Approximate values from a learned model (not calculations).

[ML-r2SCAN] ordered CsSi0.5Ge0.5TeAs in P-1: CBM effective mass = 0.96 m0
[ML-r2SCAN+rVV10] Ca1 Mg26 O27 in Fm-3m: CBM effective mass = 0.38 m0
[ML-r2SCAN+U] Ga3 K3 Se8 Ti1 in R-3m: CBM effective mass = 0.93 m0
[ML-r2SCAN+rVV10] C1 Cl2 Gd2 in P-3m1: CBM effective mass = 0.48 m0
[ML-r2SCAN+rVV10] Ag2 Cl6 Zr1 in R-3: CBM effective mass = 2.51 m0
[ML-r2SCAN+rVV10] Ga2SbSe4 in Amm2: CBM effective mass = 0.74 m0
[ML-r2SCAN, over all directions] Ba4 Hg2 P1 Se6 in C2: CBM effective mass = 1.08 m0
[ML-r2SCAN+U] Bi8 Mn4 O24 Pb3 Zn1 in P6_3/m: CBM effective mass = 2.26 m0